Estimated by a model fitted to DFT

compound	space group	case	method	migration enthalpy [eV]
HfO2	P21/c	W(i)^+6, monoclinic	surrogate r2SCAN	2.45